Estimates from a network trained on simulations for known or invented materials (not simulated directly):

A pair of Ni_Mg and Mg_Ni antisite defects in tetragonal V2NiMg5 in I4/mmm (charge: 0) was studied in ML-DFT-r2SCAN, where its formation energy of a pair of neighbouring anti-site defects equals 0.80 eV.
Ru and Zn on each other's sites in Ru2Zn6Ga in C2/m (charge: 0) was studied in ML-DFT-r2SCAN, where its formation energy of a pair of neighbouring anti-site defects equals 0.39 eV.
Within ML-DFT-r2SCAN, As and Zr on each other's sites in ScZr4As5 in Immm (charge: 0) is found to have a formation energy of a pair of neighbouring anti-site defects of 6.05 eV.
A pair of Ba_Te and Te_Ba antisite defects in rhombohedral Ba3Te4 in R-3m (charge: 0) was studied in ML-r2SCAN+rVV10, where its formation energy of a pair of neighbouring anti-site defects equals 3.55 eV.